Rough figures, taken from calculations and perturbed at random.

In the approximate r²SCAN description of Mo-vacancy-assisted migration of Mo-site Ti in molybdenum (Mo), the Em (3D) is about 1.6 eV.
Approximate HSE06 puts the Eb (positive if bound) for neutral defects for a F–H defect pair (F_i–H_i) in zinc-blende Si0.5Ge0.5 (an ordered alloy) (remark: F_i can rearrange into a lower defect) at about 2.49 eV.
The E_seg relative to the bulk that approximate r²SCAN (VASP, relaxed) assigns to B substituting for Si in plane 5 (site 1, 4 Si neighbors) at the a-Ti0.50Si0.50/Si interface, sample 23 is -0.5 eV.
The valence band lineup (K0.5Ag0.5NbO3 measured from LaAl0.75In0.25O3) that approximate dielectric-dependent hybrid+SOC assigns to the Ag0.5K0.5NbO3–LaIn0.25Al0.75O3 heterointerface (substrate: K0.5Ag0.5NbO3(001)) is about 0.26 eV.
The table lists the approximate r²SCAN monovacancy formation energy for Ag-vacancy-assisted migration of Ag-site Mg in elemental silver (Ag) as about 0.9 eV.
The approximate r²SCAN data give the migration barrier height along [0 0 1] for Sn-vacancy-assisted migration of Sn-site Ta in stannic oxide (SnO2) (#136, rutile, 3- charge state) as about 3.5 eV.
What does approximate r²SCAN give for the grain boundary segregation energy for the lowest-energy site of O in the Al matrix (T = 850 K)? -0.30 eV.
The approximate HSE06 number for the Eb (positive if bound) for neutral defects of an O–O defect pair (O_C–O_C) in β-carborundum is about 0.6 eV.
Result for Te migration by the vacancy mechanism in SiC (F-43m, 3C, on Si's site, paired with a vacancy of Si, charge +1, unpaired electrons: 1), approximate r²SCAN level, max. ETS over solute jumps: 4.58 eV.
When a Ge–H defect pair (Ge_In–H_i) in cubic indium sesquioxide is treated with approximate HSE06, the Eb (positive if bound) for neutral defects is about -0.32 eV.
When Ge in place of Al, Ga or In at the interface of In0.5Al0.5As on In0.5Ga0.5As(001) (1.44×10¹⁴ per cm²) is treated with approximate r²SCAN, the partition energy in In0.5Al0.5As relative to In0.5Ga0.5As is about -0.01 eV.
Approximate r²SCAN | a Ga–Zn defect pair (Ga_As–Zn_Ga) in gallium(III) arsenide (GaAs) | (0/-) CTL above the VBM | about 0.1 eV
Here the E_mig within the (0 0 1) plane for interstitial Li (Li_i) diffusion in molybdenum(IV) sulfide (MoS2) (#194, bulk 2H, 1+ charge state) is given by approximate HSE06 as about 0.52 eV.
The monovacancy formation energy that approximate r²SCAN assigns to Ru-vacancy-assisted migration of Ru-site Cr in ruthenium metal (Ru) is about 3.12 eV.
